| crystal | symmetry | theory | predicted band gap [eV] |
|---|---|---|---|
| NaZnMgAlSi₄O₁₂ | No. 5 | ML-HSE | 6.47 |
| C32H18F4 | P-1 | ML-GW (G0W0 from r²SCAN) | 3.61 |
| CaMo₆O₆ | No. 174 | ML-GW (G0W0 from HSE06) | 0.14 |
| Fr₃Tl₄CdPbBr₈F₃ | No. 2 | ML-HSE | 3.67 |